A fitted model's guesses for materials that may not exist.

Within ML-r²SCAN, the (110) facet of cubic Rb2NaFeF6 (space group Fm-3m, No. 225) is found to have a surface formation energy of 0.51 J m⁻².

Within ML-r2SCAN+rVV10, the (001) facet of monoclinic MgSnHgPbS4 (space group P21/m, No. 11) is found to have a surface formation energy of 0.30 J m⁻².

The (211) surface of In2O3 (space group Pbcn) was studied in ML-r²SCAN, where its surface formation energy equals 1.39 J m⁻².

Within ML-r2SCAN+rVV10, the (001) surface of Hg3Ga2Te6 (space group C2) is found to have a surface formation energy of 0.34 J m⁻².